Predictions of a model fitted to DFT:

LaRhCN in P4/nmm; ML-r²SCAN; shear modulus G: 81 GPa
RbIn2Sb2 in C2/m; ML-r2SCAN+rVV10; bulk modulus: 24.9 GPa
Al0.5625Ga0.4375As0.9375Sb0.0625/In0.6875Al0.3125As on InP0.5625Sb0.4375(110); ML-HSE06 with spin–orbit coupling (remark: this method failed a lab check); ΔEv (Al0.5625Ga0.4375As0.9375Sb0.0625 relative to In0.6875Al0.3125As): 0.15 eV
AlP/Al0.4375Ga0.5625N on AlN(0001); ML-HSE06 with spin–orbit coupling (remark: this method failed a lab check); ΔEc (Al0.4375Ga0.5625N relative to AlP): 0.58 eV
Cd3Si on amorphous ZrO2 with 7 O/nm² between them; ML-r²SCAN (remark: a learned potential made the glass; this method failed a lab check); effective metal work function: 4.59 eV
Zn0.375Cd0.625S0.25Se0.75/In0.5Al0.5As0.0625P0.9375 heterostructure, coherently strained to (001)-oriented InP; ML-HSE06 with spin–orbit coupling (remark: this method failed a lab check); ΔEv (Zn0.375Cd0.625S0.25Se0.75 relative to In0.5Al0.5As0.0625P0.9375): -0.42 eV
CsAgPdBr6 in P312; ML-r2SCAN+rVV10; conduction-band effective mass: 3.9 m0
Sc2Mo3Ge4(100) surface in Pnma, no. 62; ML-r²SCAN; electron work function: 3.74 eV
CuOs deposited on a-HfO2, interfacial oxygen 4.5 nm⁻²; ML-r²SCAN (remark: a learned potential made the glass; this method failed a lab check); effective metal work function: 4.97 eV
Mg2Hg2SSe3 in C2; ML-HSEsol; high-frequency dielectric constant: 5.92
KCa(BBr4)3 in Pna2_1, no. 33; ML-r²SCAN (remark: without LO-TO splitting); top zone-centre optical mode: 702 cm^-1
Ge16H14N2O4Zn in P-1, no. 2; ML-r2SCAN+rVV10; effective mass of holes: 1.51 m0